Predictions of a model fitted to DFT for real and hypothetical materials (not first-principles results).

We ran ML-r2SCAN+rVV10 on Pnma Sr2Ge(010) on Fm-3m Au(111) (remark: this method failed a lab check) and found that its work of separation W_sep is 1.98 J/m². When P6/mmm TiB2(0001) on P212121 Ag2GeO3(010) is calculated with ML-r2SCAN+rVV10 (remark: this method failed a lab check), the work of separation W_sep is 4.57 J/m². When Nd(0001) on Cu3Al(001) is calculated with ML-r2SCAN+rVV10 (remark: this method failed a lab check), the work of separation W_sep is 2.76 J/m². We ran ML-r2SCAN+rVV10 on RuO2(110) on hexagonal CdS(11-20) (remark: this method failed a lab check) and found that its work of separation W_sep is 0.82 J/m². We ran ML-r2SCAN+rVV10 on Zr3O(0001) on ZnSnAs2(110) (remark: this method failed a lab check) and found that its work of separation W_sep is 2.93 J/m². We ran ML-r2SCAN+rVV10 on BaMg2P2(10-11) on SiO2(110) [I-42d] (remark: this method failed a lab check) and found that its work of separation W_sep is 1.60 J/m². When ScAs(100) on WB(001) is calculated with ML-r2SCAN+rVV10 (remark: this method failed a lab check), the work of separation W_sep is 2.21 J/m². When C2/c BiVO4(010) on P42/mnm ZnF2(100), fit 4 is calculated with ML-r2SCAN+rVV10 (remark: this method failed a lab check), the work of separation W_sep is 1.11 J/m². We ran ML-r2SCAN+rVV10 on Ca(100) on CuInSe2(101) (remark: this method failed a lab check) and found that its work of separation W_sep is 2.29 J/m². When LaS(100) on Ag2O3(010) is calculated with ML-r2SCAN+rVV10 (remark: this method failed a lab check), the work of separation W_sep is 6.10 J/m². We ran ML-r2SCAN+rVV10 on RuO2(100) on CaMg2N2(10-11) (remark: this method failed a lab check) and found that its work of separation W_sep is 1.36 J/m². We ran ML-r2SCAN+rVV10 on cubic CdS(110) on B(10-11) (remark: this method failed a lab check) and found that its work of separation W_sep is 1.91 J/m².